Properties predicted by machine learning for real and hypothetical materials

hexagonal YSi2(10-11) on top of YNbO4(22-1) by ML-r²SCAN+rVV10 → interfacial dipole shift 0.21 eV
Pd6CoGa2 (Fmmm) by ML-r2SCAN meta-GGA → solar energy absorption of an opaque layer 34.6 %
Ta5CoGa4 (P4/mmm) by ML-r2SCAN meta-GGA → unscreened Drude plasma frequency ħω_p 4.22 eV
Ga4Ru3Pt9O32 (R-3m) by ML-r²SCAN+rVV10 → DOS at E_F with SOC 0.177 per eV per atom